At the ML-RPBE level, orthorhombic neodymium orthoferrite (001) shows an adsorption energy of O by RPBE of 1.9 eV.
According to ML-r²SCAN+rVV10 with HSE06 band edges, a film of cubic C (100) on CaMg₂Sb₂ (0001) has a valence offset (film less substrate) of -0.7 eV.
At the ML-r2SCAN level, Nd₈Zr₃Ti₉Cu₄ (R3m) (remark: 4f levels left out) shows an estimated band gap of 0.0 eV.
According to ML-r2SCAN, ThAg₂In (211) (Fm3̄m) has a work function of 3.6 eV.
According to ML-r²SCAN+rVV10, Cs₂SnCl₆ (100) covered by MgGeAs₂ (100) (remark: this method failed a lab check) has a work of separation of 0.2 J/m².
At the ML-HSE06 level, Ag3NbF8 (C222) shows an estimated band gap of 3.0 eV.
At the ML-HSE06 level, non-crystalline Ga₄₂Ge₂₃Se₃₅ (remark: a learned potential made the glass) shows an estimated gap without tail states of 2.0 eV.
According to ML-r²SCAN+rVV10, non-crystalline 65.3In₂O₃·26.4ZnO·8.3SnO₂ (remark: a learned potential made the glass) has a formation energy of -1.7 eV/atom.
According to ML-r²SCAN+rVV10 with HSE06 band edges, monolayer BiOCl on VTe2 (remark: this method failed a lab check) has an electron barrier of 0.2 eV.
At the ML-r²SCAN+rVV10 level, non-crystalline Ge₃₁Si₃₆Sb₁₅Se₁₈ (remark: a learned potential made the glass) shows a formation energy of 0.1 eV/atom.
According to ML-r²SCAN+rVV10 on a learned potential's paths, selenium diffusion via vacancies in NiPt₁₅Se₁₆ (Fmmm) (ion charge: -2, path: the easiest) has a migration barrier of 1.7 eV.
At the ML-r²SCAN+rVV10 level, Pd (001) on a litharge-structured PbO (001) substrate (remark: this method failed a lab check) shows a work of separation of 1.4 J/m².
According to ML-r²SCAN+rVV10, Rb₃PdH₅ (P4/mbm) has a shear modulus of 9 GPa.
According to ML-r²SCAN+U, Cr₃Si₄O₁₂ (C2) has a hole mass of 17 m_e.
According to ML-HSE06, LaBS₃ (Pna2₁) has an electronic permittivity of 5.6.
At the ML-r2SCAN level, MgZrBi (111) (P4/nmm) shows a surface energy of 0.7 J/m².